Estimates for ideal, clean interfaces

Ti₅Si₃(0001) (P6₃/mcm) deposited on FeAl₆(001) (Cmcm) | surrogate r²SCAN+rVV10 | work of separation: 3.3 J m⁻²
Fm-3m Pd(110) on P-6m2 InSe(0001) | surrogate r²SCAN+rVV10 (remark: this method failed a lab check: work of separation) | work of separation: 1.2 J m⁻²
C2/m Nb2Se(001) on Pm-3m SmRh(110) | surrogate r²SCAN+rVV10 | work of separation: 1.9 J m⁻²
Fm-3m Co(110) on Pnma TiSi(001) | surrogate r²SCAN+rVV10 | work of separation: 3.4 J m⁻²
TaN(112̄0) (P6̄2m) deposited on Li(110) (Im3̄m) | surrogate r²SCAN+rVV10 | work of separation: 2.7 J m⁻²
NiAs(101̄0) (P6₃/mmc) deposited on IrO₂(100) (P4₂/mnm) | surrogate r²SCAN+rVV10 | work of separation: 1.9 J m⁻²
Mg(101̄0) (P6₃/mmc) deposited on PbI₂(0001) (P6₃mc) [4H polytype] | surrogate r²SCAN+rVV10 (remark: this method failed a lab check: work of separation) | work of separation: 0.2 J m⁻²
ZrO₂(110) (Fm3̄m) deposited on SrCaGe(100) (Pnma) | surrogate r²SCAN+rVV10 | work of separation: 1.3 J m⁻²